Surrogate-model predictions.

Within ML-r2SCAN on a learned potential's paths, migration of the Na interstitial in NaS$_{10}$V$_8$ (space group Pmm2) (path: the easiest) is found to have a diffusion barrier of 0.4 eV.

Within ML-HSE06 on a learned potential's paths, migration of the O vacancy in sodium ferrite (space group R32) (ion charge: -2, path: the easiest) is found to have a diffusion barrier of 0.8 eV.

Mg migration by the interstitial mechanism in Mg2HgS3 (space group Fdd2) (charge: 2, path: the easiest) was studied in ML-r2SCAN on a learned potential's paths, where its diffusion barrier equals 0.8 eV.

Migration of the Ca vacancy in Ca$_6$PdTh$_2$ (space group P4$_2$/mnm) (path: the easiest) was studied in ML-r2SCAN on a learned potential's paths, where its diffusion barrier equals 0.4 eV.

Within ML-HSE06 on a learned potential's paths, Sc migration by the vacancy mechanism in ScLuO3 (space group Pnma) (charge: 3, path: the easiest) is found to have a diffusion barrier of 2.8 eV.

O migration by the vacancy mechanism in Fe(NO3)2 (space group Pbcm) (charge: -2, path: the easiest) was studied in ML-HSE06 on a learned potential's paths, where its diffusion barrier equals 0.8 eV.

Migration of the O interstitial in O$_6$Si$_2$Sr (space group P$\bar{3}$1m) (path: the easiest) was studied in ML-HSE06 on a learned potential's paths, where its diffusion barrier equals 1.1 eV.

Migration of the Bi vacancy in bismuth trioxide (space group R$\bar{3}$m) (ion charge: 3, path: the easiest) was studied in ML-HSE06 on a learned potential's paths, where its diffusion barrier equals 1.3 eV.

Migration of the Pb vacancy in Pb$_3$Sn (space group Pm$\bar{3}$m) (path: the easiest) was studied in ML-r2SCAN on a learned potential's paths, where its diffusion barrier equals 0.2 eV.

Migration of the Sr interstitial in SnSr$_2$ (space group Fm$\bar{3}$m) (ion charge: 2, path: the easiest) was studied in ML-HSE06 on a learned potential's paths, where its diffusion barrier equals 0.6 eV.

Within ML-HSE06 on a learned potential's paths, migration of the Ac interstitial in Ac$_3$Lu$_5$O$_{12}$ (space group Ia$\bar{3}$d) (ion charge: 3, path: the easiest) is found to have a diffusion barrier of 1.5 eV.

Within ML-r2SCAN on a learned potential's paths, migration of the Ge vacancy in Ag$_2$Ge$_3$Ti$_3$ (space group P4/mmm) (path: the easiest) is found to have a diffusion barrier of 0.6 eV.

Ti migration by the vacancy mechanism in Cr3TiO6 (space group P1) (charge: 2, path: the easiest) was studied in ML-HSE06 on a learned potential's paths, where its diffusion barrier equals 2.0 eV.

Within ML-r2SCAN on a learned potential's paths, migration of the Ir vacancy in Ir$_3$Nb$_4$ (space group C2/m) (path: the easiest) is found to have a diffusion barrier of 2.1 eV.

Within ML-r2SCAN on a learned potential's paths, migration of the C vacancy in hafnium monocarbide (space group Fm$\bar{3}$m) (path: the easiest) is found to have a diffusion barrier of 4.7 eV.

Within ML-HSE06 on a learned potential's paths, migration of the H vacancy in AlHSe$_2$ (space group I$\bar{4}$2d) (ion charge: 1, path: the easiest) is found to have a diffusion barrier of 0.7 eV.

Within ML-r2SCAN+rVV10 on a learned potential's paths, migration of the Se vacancy in Se$_4$TiV$_2$ (space group Fdd2) (ion charge: -2, path: the easiest) is found to have a diffusion barrier of 1.4 eV.

Y migration by the vacancy mechanism in Y3Si2O8Cl (space group C2/c) (charge: 3, path: the easiest) was studied in ML-HSE06 on a learned potential's paths, where its diffusion barrier equals 2.6 eV.

Migration of the Zr interstitial in N$_3$TiZr$_2$ (space group P$\bar{3}$m1) (path: the easiest) was studied in ML-r2SCAN on a learned potential's paths, where its diffusion barrier equals 1.2 eV.

S migration by the vacancy mechanism in Mg2Al2Se4S (space group P-3m1) (charge: -2, path: the easiest) was studied in ML-HSE06 on a learned potential's paths, where its diffusion barrier equals 1.7 eV.

Within ML-r2SCAN on a learned potential's paths, migration of the Na interstitial in LiNa$_7$Nb$_3$O$_{19}$Ta$_3$ (space group R3) (ion charge: 1, path: the easiest) is found to have a diffusion barrier of 0.5 eV.

Migration of the Zn vacancy in Pd$_2$Y$_3$Zn$_4$ (space group C2/m) (path: the easiest) was studied in ML-r2SCAN on a learned potential's paths, where its diffusion barrier equals 0.6 eV.

Within ML-HSE06 on a learned potential's paths, migration of the Mg interstitial in ordered Mg$_{0.125}$Cd$_{0.875}$Se (space group Amm2) (ion charge: 2, path: the easiest) is found to have a diffusion barrier of 0.8 eV.

Migration of the Se vacancy in tin(IV) selenide (space group P$\bar{3}$m1) (path: the easiest) was studied in ML-r2SCAN+rVV10 on a learned potential's paths, where its diffusion barrier equals 1.2 eV.

Within ML-r2SCAN on a learned potential's paths, migration of the Al interstitial in ordered Ga$_{0.5}$Al$_{0.5}$Sb (space group P$\bar{4}$m2) (ion charge: 3, path: the easiest) is found to have a diffusion barrier of 0.7 eV.

Within ML-r2SCAN on a learned potential's paths, Hf migration by the interstitial mechanism in Lu4HfTi3O14 (space group Cc) (charge: 3, path: the easiest) is found to have a diffusion barrier of 1.6 eV.

Within ML-HSE06 on a learned potential's paths, Cr migration by the vacancy mechanism in LiCrSiO4 (space group Pnma) (charge: 2, path: the easiest) is found to have a diffusion barrier of 2.6 eV.

Migration of the Rh interstitial in La$_2$Pb$_3$Rh$_4$ (space group Cmce) (path: the easiest) was studied in ML-r2SCAN on a learned potential's paths, where its diffusion barrier equals 0.7 eV.

Within ML-HSE06 on a learned potential's paths, migration of the Cu vacancy in As$_4$CdCu$_2$Rb$_4$Se$_4$Sn (space group I$\bar{4}$2m) (ion charge: 1, path: the easiest) is found to have a diffusion barrier of 0.9 eV.

Within ML-r2SCAN on a learned potential's paths, Bi migration by the vacancy mechanism in NbBi3TeO6 (space group Pnnm) (charge: 3, path: the easiest) is found to have a diffusion barrier of 1.7 eV.

Within ML-r2SCAN+U on a learned potential's paths, migration of the Ca interstitial in CaNiO$_3$ (space group P6$_3$/mmc) (ion charge: 2, path: the easiest) is found to have a diffusion barrier of 0.8 eV.

Within ML-r2SCAN on a learned potential's paths, migration of the H vacancy in BiO(HCO$_3$) (space group P2$_1$/c) (ion charge: 2, path: the easiest) is found to have a diffusion barrier of 1.0 eV.